Estimates for ideal, clean interfaces

Pnma MoO3(100) on C2/m AlNbO4(001) by surrogate r²SCAN+rVV10 → work of interfacial separation 0.31 J/m2